ML-DFT-r2SCAN gives YPd2In7 (I4/mmm) a rms Fermi velocity of 8.9 ×10⁵ m/s. ML-DFT-r2SCAN predicts that CaCuIn (#12) has a rms Fermi velocity of 6.04 ×10⁵ m/s.